Estimates, from a fitted model

# ML-estimated energy of formation [eV/atom]; ML-estimated volume per atom [Å³]
U₂S₄Cl₂O₁₁ | -1.94 17.23
U5Al3 | -0.18 21.4
Ca₆UFe₃Mo₃O₂₁ | -2.67 12.41
UAl₄Ni | -0.44 17.11
plutonium disulfide (PuS₂) | -1.86 20.7
Np₃S₄ | -1.94 21.7
U₃CdAu₂O₁₃ | -2.31 14.71